amorphous Ge19Hf13Te68 by ML-r2SCAN with HSE06's shift (remark: a learned potential made the glass; this method failed a lab check) → predicted Eg (Tauc) 0.76 eV
amorphous W64Sc36 oxide by ML-r2SCAN with HSE06's shift (remark: a learned potential made the glass; this method failed a lab check) → predicted Eg (Tauc) 4.28 eV
glassy In₂O₃-Ga₂O₃-ZnO-WO₃ (32.1 mol% ZnO, 16.8 mol% Ga₂O₃ and 15.3 mol% WO₃, balance In₂O₃) by ML-r2SCAN with HSE06's shift (remark: a learned potential made the glass; this method failed a lab check) → predicted Eg (Tauc) 2.95 eV
amorphous Si51As49 by ML-r2SCAN with HSE06's shift (remark: a learned potential made the glass; this method failed a lab check) → predicted Eg (Tauc) 1.40 eV
glassy As₂₂Se₄₅Te₃₃ by ML-r2SCAN with HSE06's shift (remark: a learned potential made the glass; this method failed a lab check) → predicted Eg (Tauc) 0.95 eV
amorphous Zr51Pd29Te20 oxide by ML-r2SCAN with HSE06's shift (remark: a learned potential made the glass; this method failed a lab check) → predicted Eg (Tauc) 3.61 eV
glassy As₃₄Sb₁₁Te₄₁Ti₁₄ by ML-r2SCAN with HSE06's shift (remark: a learned potential made the glass; this method failed a lab check) → predicted Eg (Tauc) 0.84 eV
glassy As₃₂B₁₉Te₄₉ by ML-r2SCAN with HSE06's shift (remark: a learned potential made the glass; this method failed a lab check) → predicted Eg (Tauc) 0.88 eV
glassy BaO-Al₂O₃-SiO₂ (29.3 mol% SiO₂ and 22 mol% Al₂O₃, balance BaO) by ML-r2SCAN with HSE06's shift (remark: a learned potential made the glass; this method failed a lab check) → predicted Eg (Tauc) 5.54 eV
amorphous Hf51Al22Ti20Sr7 oxide by ML-r2SCAN with HSE06's shift (remark: a learned potential made the glass; this method failed a lab check) → predicted Eg (Tauc) 4.38 eV
glassy La₂O₃-TiO₂-ZrO₂ (38.9 mol% La₂O₃ and 9.7 mol% ZrO₂, balance TiO₂) by ML-r2SCAN with HSE06's shift (remark: a learned potential made the glass; this method failed a lab check) → predicted Eg (Tauc) 4.65 eV
glassy Sb₅₁Se₂₁Sn₁₈Te₁₀ by ML-r2SCAN with HSE06's shift (remark: a learned potential made the glass; this method failed a lab check) → predicted Eg (Tauc) 0.27 eV
amorphous Ge52Se23Te25 by ML-r2SCAN with HSE06's shift (remark: a learned potential made the glass; this method failed a lab check) → predicted Eg (Tauc) 0.49 eV
amorphous Si4Te92Se4 by ML-r2SCAN with HSE06's shift (remark: a learned potential made the glass; this method failed a lab check) → predicted Eg (Tauc) 0.52 eV
amorphous Sn73Ni19In8 oxide by ML-r2SCAN with HSE06's shift (remark: a learned potential made the glass; this method failed a lab check) → predicted Eg (Tauc) 2.24 eV
amorphous Ge46Sn34W12Zn8 oxide by ML-r2SCAN with HSE06's shift (remark: a learned potential made the glass; this method failed a lab check) → predicted Eg (Tauc) 3.70 eV
glassy Ge₂₅Se₄₆Ti₂₉ by ML-r2SCAN with HSE06's shift (remark: a learned potential made the glass; this method failed a lab check) → predicted Eg (Tauc) 1.56 eV
amorphous Mo69Mg31 oxynitride with 44% N by ML-r2SCAN with HSE06's shift (remark: a learned potential made the glass; this method failed a lab check) → predicted Eg (Tauc) 3.08 eV
glassy In₂O₃-SnO₂-SiO₂ (34.5 mol% SnO₂ and 27.6 mol% SiO₂, balance In₂O₃) by ML-r2SCAN with HSE06's shift (remark: a learned potential made the glass; this method failed a lab check) → predicted Eg (Tauc) 2.65 eV
amorphous Te62Zr34Al4 oxide by ML-r2SCAN with HSE06's shift (remark: a learned potential made the glass; this method failed a lab check) → predicted Eg (Tauc) 3.79 eV
glassy Y₂O₃-BaO-Al₂O₃ (34.1 mol% Y₂O₃ and 20.9 mol% Al₂O₃, balance BaO) by ML-r2SCAN with HSE06's shift (remark: a learned potential made the glass; this method failed a lab check) → predicted Eg (Tauc) 5.02 eV
glassy Pb₀.₆As₀.₄ by ML-r2SCAN with HSE06's shift (remark: a learned potential made the glass; this method failed a lab check) → predicted Eg (Tauc) 0.85 eV
glassy As₅₀Ge₁₇Te₃₃ by ML-r2SCAN with HSE06's shift (remark: a learned potential made the glass; this method failed a lab check) → predicted Eg (Tauc) 0.68 eV
amorphous Hf66Ba34 oxynitride with 53% N by ML-r2SCAN with HSE06's shift (remark: a learned potential made the glass; this method failed a lab check) → predicted Eg (Tauc) 3.03 eV